## SrHfSi₃O₉ (P6̄c2)
ML-r2SCAN results
G: 54 GPa

## Ho5Pb2Sn2 (Cmce)
ML-r2SCAN results
G: 32.4 GPa

## V₃CuO (Cmcm)
ML-r2SCAN results
G: 80 GPa

## PdMnF₆ (P1̄)
ML-r2SCAN+U results
G: 25.4 GPa

## BeFeF₆ (R3̄m)
ML-r2SCAN results
G: 24.7 GPa

## Al₂RuO₆ (P4₂/mnm)
ML-r2SCAN+U results
G: 122 GPa

## AlPSe₃S (P1)
ML-r2SCAN+rVV10 results
G: 16.5 GPa

## Sr₄SnS₅ (I4)
ML-r2SCAN+rVV10 results
G: 30.9 GPa

## Zr₃TaCu₂Al₃ (P6̄2m)
ML-r2SCAN results
G: 72 GPa

## TlCuS₂ (I4̄2d)
ML-r2SCAN+rVV10 results
G: 23.7 GPa

## AuGe2O3(BO3) (P-1)
ML-r2SCAN results
G: 21.7 GPa

## Zr₂NiAg (P2₁/m)
ML-r2SCAN results
G: 35.3 GPa

## Pd₃SO₆ (P4̄2₁m)
ML-r2SCAN+rVV10 results
G: 39.0 GPa

## Zr₂CaSi₂CuAl₂ (P4̄m2)
ML-r2SCAN results
G: 66 GPa

## Ga₃BO₆ (Cmc2₁)
ML-r2SCAN results
G: 77 GPa

## AgIn₃Sb₂Se₂ (P4̄m2)
ML-r2SCAN+rVV10 results
G: 16.4 GPa